Estimated by a model fitted to DFT

With ML-predicted HSE06, we obtain for a Te atom occupying a S site beside substitutional C on the Mo sublattice in bulk 2H-MoS2 (remark: shallow levels aren't counted) a CBM-referenced depth of ε(0/-1) of 0.96 eV.
With surrogate r2SCAN, we obtain for the C_O-V_O pair in charge state +2 in HfSiO4 (zircon-type) a hopping barrier for long-range diffusion of 2.3 eV.
With ML-HSE06, we obtain for N on O's site next to Ta on Ti's site in anatase TiO2 (remark: shallow levels aren't counted) a position of the +8/+6 level above the VBM of 1.27 eV.
Calculations on a nearest-neighbor pair of C on the O site and Ag replacing a Si atom in α-quartz SiO2 with ML-estimated HSE06 yield a binding energy for all-neutral constituents of 6.37 eV.
With estimated HSE06, we obtain for a complex of a Cd atom occupying an Al site and interstitial H in α-Al2O3 (remark: shallow levels aren't counted) a transition level above valence band (+1/0) of 0.57 eV.
Calculations on the N-on-O substitution in the first coordination shell of the Sc_Hf substitutional defect in monoclinic HfO2 with ML-predicted HSE06 (remark: shallow levels aren't counted) yield a transition level below conduction band (+4/+3) of 4.94 eV.
With ML-estimated HSE06, we obtain for an empty Si lattice site as a nearest neighbour of an extra Ge atom between lattice sites in SiGe, ordered as zinc blende (the real alloy is random) (remark: shallow levels aren't counted) a transition level above valence band (+1/0) of 0.24 eV.
With ML-predicted r2SCAN, we obtain for interstitial Be atoms in the +2 charge state in zinc-blende BAs a migration barrier of 1.01 eV.
With ML-estimated r2SCAN, we obtain for interstitial Cu atoms in charge state +2 in bulk 2H-WSe2 a rate-limiting migration barrier of 0.85 eV.
With ML-predicted HSE06, we obtain for a single Al atom replacing C as a nearest neighbour of a single P atom replacing Si in 3C-SiC a binding energy (positive if they attract) (Al_C(0) + P_Si(+1) → Al_C–P_Si(+1)) of 0.96 eV.
Calculations on Br(i) in charge state -1 in ZnS (F-43m) (zinc-blende) with ML-predicted HSE06 yield a migration barrier of 0.71 eV.
With ML-estimated HSE06, we obtain for the N vacancy paired with substitutional Ga on the Si site at nearest-neighbour distance in β-Si3N4 a fixed-charge binding energy (q = 0) of 1.77 eV.